Machine-learning estimates for known or invented materials:

Rh15Zn2TiY7Ca14 [P3m1, #156]
functional: ML-r2SCAN
ρ0λ product: 32 ×10⁻¹⁶ Ω m²

ClPtIr [P4/nmm, #129]
functional: ML-r2SCAN
ρ0λ product: 15 ×10⁻¹⁶ Ω m²